Machine-learning estimates for materials that may not exist (not first-principles results).

compound, space group, case, method, formation energy of a close antisite pair [eV]
Ca5Si3, "P63/mcm, #193", "single Si ↔ Ca site swap, charge: 0", ML-r2SCAN, 3.21
Cu3Nb2O8, "P-1, #2", "single Nb ↔ Cu site swap, charge: 0", ML-r2SCAN, 2.36
Bi2Cs3Cl9, "P-3m1, #164", "single Bi ↔ Cs site swap, charge: 0", ML-r2SCAN+rVV10, 2.86
Hf3Ge, P42/n, "Ge and Hf on each other's sites, charge: 0", ML-r2SCAN, 3.36
HfZr2, "P63/mmc, #194", "single Hf ↔ Zr site swap, charge: 0", ML-r2SCAN, 0.15
TaNaO3, "R3c, #161", "single Na ↔ Ta site swap, charge: 0", ML-r2SCAN, 3.59
Tb2O2Se, Pmm2, "O and Se on each other's sites, charge: 0", ML-r2SCAN, 4.38
NbSbO4, "Pbcn, #60", "single Nb ↔ Sb site swap, charge: 0", ML-r2SCAN, 2.75